Estimated by a model fitted to DFT

Formula	Space group	System	Theory	Remark	Result
A-La2O3	-	carbon at a lanthanum site next to phosphorus replacing a lanthanum atom	ML-estimated HSE06	shallow levels aren't counted	ε(+6/+5) − E_V 0.07 eV
zinc-blende CdTe	-	potassium on the cadmium site next to magnesium at a cadmium site	ML-HSE06	-	stabilization energy of the pair in K_Cd(-1) + Mg_Cd(0) → K_Cd–Mg_Cd(-1) 0.06 eV
Si2N2O	Cmc21	nearest-neighbor pair of a Cl_i interstitial and substitutional C on the N sublattice	surrogate HSE06	-	stabilization energy of the pair in C_N(-1) + Cl_i(-1) → C_N–Cl_i(-2) -0.29 eV
wurtzite GaN	-	interstitial N next to interstitial Na	estimated HSE06	-	complex binding energy for total charge +1 0.44 eV
Sc2O3	-	+3 state of vacancy-mediated F_O (V_O partner), bixbyite	ML-r2SCAN	-	hopping barrier for long-range diffusion 1.1 eV
cubic InP	F-43m	single Si atom replacing P next to the Ta_In substitutional defect	ML-predicted HSE06	-	binding energy (positive if they attract) (Fermi level at the valence band's top) 0.91 eV
beta-Ga2O3	-	Mo_Ga-S_O complex	ML-HSE06	shallow levels aren't counted	ε(+6/+5) referenced to the valence band edge 0.48 eV
rhombohedral LaAlO3	-	interstitial Mo in the +4 charge state	ML-HSE06	-	rate-limiting migration barrier 2.25 eV
SiGe, ordered as zinc blende (the real alloy is random)	-	nearest-neighbour pair of a vacancy left by a missing Si atom and Bi occupying one Si site	ML-predicted HSE06	shallow levels aren't counted	+1/0 thermodynamic level below the CBM 0.94 eV
diamond cubic Si	Fd-3m	C_i interstitial beside Co on the Si site	ML-predicted HSE06	-	binding energy, neutral complex from neutral partners 1.37 eV
fluorite CaF2	-	Ti-on-Ca substitution paired with a single Ti atom replacing Ca at nearest-neighbour distance	estimated HSE06	-	binding energy (positive if they attract) (Ti_Ca(+1) + Ti_Ca(+1) → Ti_Ca–Ti_Ca(+2)) 0.17 eV
4H-SiC	-	Ga_Si-Sn_Si pair	estimated HSE06	-	neutral binding energy 0 eV